These calculated values have been blurred a little, so none is exact

crystal; symmetry; case; functional; remark; result
beta-Ga2O3; C2/m; Mg_Ga-N_O pair; approximate HSE06; "Mg_Ga–N_O(+1) is lower with its parts further apart; Mg_Ga–N_O(+1) has rearranged away from the named sites; the host may rearrange around Mg_Ga–N_O(+1)"; location of ε(+3/+1) above the valence band edge 1.36 eV
monoclinic ZrO2; -; Nb_Zr-Sr_Zr complex; approximate HSE06; the host may rearrange around Nb_Zr–Sr_Zr(+1); thermodynamic charge transition level (+1/-1) from the valence band 0.8 eV
Hf0.5Zr0.5O2 in hafnia's polar orthorhombic form, with Hf and Zr in alternate (001) planes; -; nearest-neighbor pair of Sc on the Hf site and Mg at a Hf site; approximate HSE06; "the host may rearrange around Mg_Hf–Sc_Hf(+1); the host may rearrange around Mg_Hf–Sc_Hf(0)"; ε(+1/0) above the valence band maximum 0.74 eV
4H-SiC; -; oxygen interstitial beside a silicon vacancy; approximate HSE06; "v_Si–O_i(-2) can rearrange into a lower defect; v_Si–O_i can rearrange into a lower defect"; transition level above valence band (-1/-2) 2.42 eV
monoclinic HfO2; P21/c; Ba_Hf-F_O pair; approximate HSE06; the host may rearrange around Ba_Hf–F_O(+1); transition level above valence band (+1/-1) 1.14 eV
Si-I; -; silver at a silicon site; approximate HSE06; -; location of ε(+1/0) above the valence band edge 0.19 eV
bulk hexagonal BN; -; complex of silicon replacing a boron atom and a Si_B substitution; approximate HSE06; Si_B–Si_B(-2) has rearranged away from the named sites; 0/-2 level, VBM-referenced 4.63 eV
wurtzite AlN; P63mc; substitutional B on the Al sublattice next to C on the N site; approximate HSE06; B_Al–C_N(+3) has rearranged away from the named sites; thermodynamic +3/+2 level above the valence band 0.77 eV